{"compound": "MnInF₅", "space_group": "Immm, orthorhombic", "method": "ML-r²SCAN+U", "average phonon frequency [cm^-1]": 247}